Formula; Space group; Case; Method; Remark; Result
Ba6Co3Cu2B2Br3O15; R-3m; -; ML-r2SCAN+U+rVV10 and HSE06; -; high-frequency relative permittivity 4.6
tetragonal Ta-Ag compound Ta5Ag; P4/mmm; (103) slab; ML-PBEsol; -; workfunction 4.6 eV
La4In9B2; P-3m1; -; ML-r2SCAN+rVV10; -; estimated VBM–CBM gap 0.0 eV
1L ZrNCl/Ag(100); -; -; ML-r2SCAN+rVV10; -; work of adhesion W_adh for rigid separation 0.4 J m⁻²
orthorhombic tantalum copper phosphide (Ta2Cu8P); Amm2; -; ML-r2SCAN; -; formation energy -0.1 eV atom⁻¹
Sn(100) on Pd2Si(11−21) (Fe2P structure); -; -; ML-r2SCAN+rVV10; this method failed a lab check; W_sep 1.8 J m⁻²
GaGeBSeO4; P63/m; (10-10) surface, from the bulk band edges; ML-r2SCAN; -; ionization potential 7.0 eV
CdSSe (Se content 62.5%)/GaSb, coherently strained to (001)-oriented InP; -; -; ML-HSE06 + SOC; this method failed a lab check; valence band discontinuity ΔE_v (positive if higher in CdS0.375Se0.625) -1.7 eV
a-SiO2/a-HfO2 interface with Rb–Sm oxide interlayer (cation ratio 75:25); -; -; ML-r2SCAN; "a learned potential made the glass; this method failed a lab check; the HfO2 is largely crystalline"; threshold voltage shift -1.75 V
non-crystalline Ta2O5-HfO2-PbO (36.4 mol% HfO2 and 12.1 mol% PbO, balance Ta2O5); -; -; ML-r2SCAN with HSE06's shift; "a learned potential made the glass; this method failed a lab check"; estimated Tauc gap 4.6 eV
monoclinic strontium magnesium oxide (SrMg4O5); C2/m; substitutional La impurity at the Mg site (LaMg), at the chemical potential limit most favorable to the defect; ML-r2SCAN with HSE06 band edges; further charges may be stable; defect formation enthalpy with the Fermi energy at midgap 0.6 eV
rhombohedral LaYV2PS4; R3m; -; ML-r2SCAN, quasi-harmonic to first order; -; mean linear thermal expansion coefficient at 300 K from r2SCAN 10 ppm/K
K2SCl6; Fm-3m; -; ML-r2SCAN+rVV10; -; electron effective mass 0.5 m_0
Cd2SnGeP4; I-4; Al on Ge's site, in the growth that favours it most; ML-r2SCAN with HSE06 band edges; further charges may be stable; defect formation enthalpy with the Fermi energy at midgap 0.2 eV
orthorhombic Ca-Hg-Gd compound Ca3HgGd2; Immm; (010) slab; ML-r2SCAN+rVV10; -; workfunction 3.0 eV
1L MoTe2/Ag(111); -; -; ML-r2SCAN+rVV10; -; work of adhesion W_adh for rigid separation 0.8 J m⁻²
non-crystalline Ta2O5-ZrO2-HfO2-TiO2 (25.8 mol% Ta2O5, 22.6 mol% HfO2 and 11.3 mol% TiO2, balance ZrO2); -; -; ML-r2SCAN+rVV10; a learned potential made the glass; modulus of elasticity in tension 116 GPa
hexagonal lithium titanium sulfide (Li8TiS6); P63cm; -; ML-HSE06 with spin-orbit coupling; -; estimated VBM–CBM gap 3.3 eV
monoclinic yttrium rhodium oxide (YRhO4); P21/c; -; ML-r2SCAN; -; electron effective mass 3 m_0
rhombohedral lanthanum terbium oxide (La3TbO6); R-3; -; ML-r2SCAN; -; G-modulus 45 GPa
hexagonal cerous bromide; P63/m; -; ML-r2SCAN+U and HSE06; -; low-frequency dielectric constant 10
monoclinic GeAgSbTe3; P21/m; Ge vacancy (VGe), at the chemical potential limit most favorable to the defect; ML-r2SCAN+rVV10 with HSE06 band edges; further charges may be stable; defect formation enthalpy with the Fermi energy at midgap -0.3 eV
cubic scandium thorium oxide (Sc4Th3O); Pm-3m; (100) slab; ML-RPBE; -; RPBE adsorption energy of CO -3.2 eV
orthorhombic Al-Ga-Sn-Ir compound Al16Ga7SnIr8; Amm2; -; ML-r2SCAN; -; estimated VBM–CBM gap 0.0 eV
orthorhombic BaTiO3(010) on top of orthorhombic YAlO3(100); -; -; ML-r2SCAN+rVV10; this method failed a lab check; W_sep 2.9 J m⁻²
δ-NbN(100) on sodalite-type Ca4Al6O13(100); -; -; ML-r2SCAN+rVV10 with HSE06 band edges; this method failed a lab check; electron Schottky barrier 1.1 eV
orthorhombic cesium bismuth selenide (CsBi3Se5); Pnma; -; ML-HSE06+D3; -; estimated VBM–CBM gap 1.5 eV
amorphous SiO2/HfO2 with an oxide layer of 75% Sc and 25% Th; -; -; ML-r2SCAN; "a learned potential made the glass; this method failed a lab check; the HfO2 is largely crystalline"; threshold voltage shift -0.19 V
K2WO4; P-1; (010) surface, from the bulk band edges; ML-r2SCAN; -; ionization potential 6.2 eV
non-crystalline Se82Te14Mg4; -; -; ML-r2SCAN with HSE06's shift; "a learned potential made the glass; this method failed a lab check"; estimated Tauc gap 1.1 eV
tetragonal lanthanum manganese oxide (La2MnO4); P42/ncm; (100) slab; ML-r2SCAN+U; -; ionization potential 4.1 eV
tetragonal Ca2La4Sb3O2; I4/mmm; -; ML-r2SCAN+rVV10; -; formation energy -2.0 eV atom⁻¹